Surrogate-model predictions

With estimated r2SCAN+rVV10, we obtain for P63/mmc VP(10-10) on P4/nmm ZrSiS(001) a work per unit area to separate the interface into two free surfaces of 0.46 J m⁻².
With estimated r2SCAN+rVV10, we obtain for Os (0001) on a B-terminated YB2 (0001) (aluminium diboride type) substrate (remark: this method has passed no lab check, and failed one on pairs that react) a reversible work per unit area to separate the interface into two free surfaces of 5.91 J m⁻².
With estimated r2SCAN+rVV10, we obtain for face-centered cubic Rh (110) deposited on MgCu2-type HfMo2 (100) a work per unit area to separate the interface into two free surfaces of 6.21 J m⁻².
With estimated r2SCAN+rVV10, we obtain for hexagonal YSF (0001) deposited on PuBr3-type DyCl3 (001) a work per unit area to separate the interface into two free surfaces of 0.35 J m⁻².
With estimated r2SCAN+rVV10, we obtain for B2 SmRh (100) deposited on tetragonal NiF2 (100) (remark: this method failed a lab check: work of separation) a work per unit area to separate the interface into two free surfaces of 1.74 J m⁻².
Calculations on orthorhombic CaAg (010) deposited on cubic LaN (100) with estimated r2SCAN+rVV10 (remark: this method failed a lab check: work of separation) yield a work per unit area to separate the interface into two free surfaces of 0.78 J m⁻².
Calculations on B2 TmTl (100) deposited on CsCl-type VTc (111) with estimated r2SCAN+rVV10 yield a work per unit area to separate the interface into two free surfaces of 3.6 J m⁻².
With estimated r2SCAN+rVV10, we obtain for tetragonal Hf2Si (101) deposited on orthorhombic ZrPtGe (101) a work per unit area to separate the interface into two free surfaces of 3.55 J m⁻².
With estimated r2SCAN+rVV10, we obtain for hexagonal Ru (0001) deposited on orthorhombic AuSn4 (110) a work per unit area to separate the interface into two free surfaces of 2.62 J m⁻².
Calculations on Pm-3m FeNi3(100) on Fm-3m Na2Te(111) with estimated r2SCAN+rVV10 (remark: this method failed a lab check: work of separation) yield a work per unit area to separate the interface into two free surfaces of 0.9 J m⁻².
With estimated r2SCAN+rVV10, we obtain for cubic ScPtSb (110) deposited on orthorhombic ZrGeTe4 (010) a work per unit area to separate the interface into two free surfaces of 0.69 J m⁻².
Calculations on cubic YH2 (111) deposited on hexagonal Hf2S (10-10) with estimated r2SCAN+rVV10 yield a work per unit area to separate the interface into two free surfaces of 1.5 J m⁻².
With estimated r2SCAN+rVV10, we obtain for F-43m NiMnSb(110) on R3m BaTiO3(11-20) (remark: this method failed a lab check: work of separation) a work per unit area to separate the interface into two free surfaces of 1.79 J m⁻².
Calculations on tetragonal Mo5Si3 (101) deposited on tetragonal SrCu2O2 (100) with estimated r2SCAN+rVV10 (remark: this method failed a lab check: work of separation) yield a work per unit area to separate the interface into two free surfaces of 2.07 J m⁻².
With estimated r2SCAN+rVV10, we obtain for K2NiF4-type Ba2ZrS4 (001) deposited on cubic OsSi (100) a work per unit area to separate the interface into two free surfaces of 1.88 J m⁻².
With estimated r2SCAN+rVV10, we obtain for C11b TaNi2 (112) deposited on antifluorite Rh2P (100) a work per unit area to separate the interface into two free surfaces of 5.3 J m⁻².